A fitted model's guesses.

Q: What does ML-HSE06 give for Ca2 Ge1 S4 Sn1 (space group P2/m)?
A: The predicted min. direct gap is 1.82 eV.

Task: estimate the ML-r²SCAN result for Au3 Bi4 Ni1 Sr2 (space group P-4m2).
Answer: imaginary dielectric function ε_2 (interband only) at 1.25 eV 19.3

Q: What does ML-r2SCAN+rVV10 give for As2 La4 S1 Si1 (space group P2/m)?
A: The lowest bulk plasmon energy is 12.5 eV.

Q: What does ML-r²SCAN give for In2 Ir3 Ti2 (space group R-3m)?
A: The R(650 nm) is 48.3 %.

Task: estimate the ML-r2SCAN+rVV10 result for Lu2Ti2O7(110)/Sr4As2O(001).
Answer: shortest interatomic distance across the interface 2.36 Å

Q: What does ML-r2SCAN+SOC give for O6 Pd1 Ta1 V1 (space group Cmm2)?
A: The CB spin splitting is 2.4 meV.

Q: What does ML-r²SCAN give for Cu4 Ga1 Zn3 (space group P4/mmm)?
A: The phonon cut-off frequency ν_max is 233 1/cm.

Q: What does ML-r²SCAN give for CrAlF6 (space group R-3) (at 300 K)?
A: The phonon thermal conductivity is 16.5 W/mK.

Task: estimate the ML-r²SCAN result for Pd1 Sn4 (space group Ccce).
Answer: E_coh 3.53 eV atom⁻¹

Q: What does ML-r²SCAN give for Ag1 Au7 In1 Y5 (space group I-42m)?
A: The volume-normalized absorption cross section of a small nanosphere in water (700–1350 nm) is 5.32 μm²/μm³.

Q: What does ML-r²SCAN give for As1 Na3 Sb3 Si3 (space group Pmn2_1)?
A: The centre of the most intense infrared absorption band is 317 1/cm.

Q: What does ML-r²SCAN give for Au6 In1 Pd1 (space group I4/mmm)?
A: The stiffness coefficient c11 is 171 GPa.